These calculated values have been blurred a little, so none is exact

- monoclinic ZrO2 (P21/c), Ta at a site normally held by Zr with C on the O sublattice as its nearest neighbour: approximate HSE06 (remark: at or just beyond a band edge in HSE06) location of ε(-1/-2) above the valence band edge 4.65 eV
- baddeleyite-type HfO2, F at an O site paired with a Sr atom occupying a Hf site: approximate HSE06 (remark: at or just beyond a band edge in HSE06) transition level above valence band (-1/-2) 5.67 eV